orthorhombic CdMnO$_{3}$ (Pnma, orthorhombic), (0 1 0) surface, from the bulk band edges
functional: ML-HSE06
ionization potential: 6.83 eV

cubic WN$_{2}$ (Fd$\bar{3}$m, cubic), O$_{i}$ center, in the growth environment that most promotes this defect
functional: ML-r²SCAN with HSE06 band edges
remark: further charges may be stable
formation energy with Fermi level in mid gap: 2.04 eV

Hg7ZnS8 (F-43m), S on Zn's site
functional: ML-r²SCAN+rVV10 with HSE06 band edges
remark: further charges may be stable
transition level above valence band (0/-1): 0.90 eV

orthorhombic La$_{2}$Ni$_{2}$Au (Immm, orthorhombic), (1 0 1) surface
functional: ML-r2SCAN
work function: 2.66 eV